Surrogate-model predictions

With ML-HSE06 hybrid DFT, we obtain for the Se_{O}–V_{Hf} center in baddeleyite-type HfO2 (remark: shallow levels aren't counted) a (0/-2) defect level above the top of the valence band of 2.63 eV. With estimated HSE06 hybrid DFT, we obtain for Zr_{i} migration in SiC [P63mc, no. 186] (4H, q=+2) a migration barrier of 2.44 eV.